Surrogate-model predictions

{"compound": "HfO2", "space_group": "Pca21", "system": "Al on Hf's site next to a vacancy of Hf", "method": "ML-estimated HSE06 hybrid DFT", "remark": "shallow levels aren't counted", "charge-state transition level (3−/5−) referenced to the VBM [eV]": 2.24}